Estimated by a model fitted to DFT

According to ML-estimated HSE06, the -3 state of substitutional Al on the In sublattice diffusing with a In vacancy in zinc-blende InP has a rate-limiting migration barrier of 2.35 eV.

According to surrogate HSE06, the Co interstitial in the +1 charge state in In2O3 (space group Ia-3) (bixbyite) has a migration energy of 0.8 eV.

At the estimated r2SCAN level, indium migration by the vacancy mechanism in HfO2 (space group P21/c) (monoclinic, on Hf's site, paired with a vacancy of Hf, charge -5) shows a long-range migration barrier of 2.3 eV.

According to ML-predicted HSE06, Sr_Zr bound to a nearest-neighbour Zr vacancy with charge -6 in tetragonal ZrO2 has a rate-limiting migration barrier of 3.07 eV.

At the ML-r2SCAN level, mobile interstitial Te in the -2 charge state in Y3Al5O12 (space group Ia-3d) (garnet) shows a migration enthalpy of 1.13 eV.

According to estimated r2SCAN meta-GGA, vanadium interstitial migration in gallium arsenide (net charge 0) has a migration barrier of 1.11 eV.

According to ML-estimated r2SCAN, As_Ni bound to a nearest-neighbour Ni vacancy in fcc Ni has a long-range migration barrier of 1.23 eV.

According to surrogate DFT-HSE06, diffusion of interstitial vanadium in α-quartz germania (q = +3) has a migration barrier of 0.9 eV.

According to ML-predicted HSE06, vacancy-mediated Sn_Si (V_Si partner) carrying total charge +4 in 3C-SiC has a hopping barrier for long-range diffusion of 6.74 eV.

At the ML-predicted r2SCAN level, Ga(Si) diffusing via V(Si) in NiSi (orthorhombic) shows a migration enthalpy of 1.59 eV.

According to ML-r2SCAN, Ge_C–V_C pair in TaC (space group Fm-3m) (rock-salt) has a migration barrier of 4.5 eV.

At the ML-r2SCAN level, the Co interstitial, q = +1 in CdTe (space group F-43m) (zinc-blende) shows a migration enthalpy of 0.44 eV.

At the ML-r2SCAN level, mobile interstitial Lu in the +3 charge state in MgO (rock-salt) shows a migration barrier of 3.31 eV.

At the ML-r2SCAN level, Bi migration by the interstitial mechanism in Al2O3 (space group R-3c) (corundum, charge +1) shows a migration barrier of 1.74 eV.

At the surrogate r2SCAN level, Fe atom at an interstitial site in the 0 charge state in Sc2O3 (space group Ia-3) (bixbyite) shows an activation energy for migration of 0.86 eV.

According to surrogate r2SCAN, the +1 state of W in interstitial configuration in ZnS (zinc-blende) has an energy barrier for diffusion (excluding formation) of 1.02 eV.

At the surrogate r2SCAN level, Fe_int in charge state 0 in HfZrO4 (ordered ferroelectric) shows a diffusion barrier of 1.49 eV.

According to ML-estimated r2SCAN, interstitial B, q = +3 in bixbyite Y2O3 has a migration barrier of 1.89 eV.

At the ML-predicted r2SCAN level, Re on Ga moving with a neighbouring V_Ga carrying total charge +1 in GaN (wurtzite) shows a kinetic barrier to long-range diffusion of 2.99 eV.

At the ML-predicted r2SCAN meta-GGA level, migration of the vanadium interstitial in gallium(III) antimonide (neutral charge state) shows a migration barrier of 1.03 eV.

According to ML-predicted HSE06, interstitial Mn in charge state +1 in wurtzite ZnO has a hopping barrier for long-range diffusion of 0.69 eV.

At the ML-r2SCAN level, Ge(Pt) diffusing via V(Pt) in fcc Pt shows an energy barrier for diffusion (excluding formation) of 0.87 eV.

At the surrogate r2SCAN level, the +1 state of Cr atom at an interstitial site in BN (hexagonal) shows a migration barrier of 0.24 eV.

At the surrogate r2SCAN level, vanadium migration by the interstitial mechanism in LiTaO3 (space group R3c) (rhombohedral, charge +3) shows a migration barrier of 2.17 eV.